Output of a DFT surrogate for materials that may not exist (not simulated directly)

| crystal | space group | functional | shear modulus [GPa] |
|---|---|---|---|
| ScAlNi<sub>4</sub>Ge<sub>2</sub>Rh<sub>2</sub> | No. 156 | ML-DFT-r2SCAN | 60 |
| KFeTiO4 | Imma | ML-r²SCAN+U | 54 |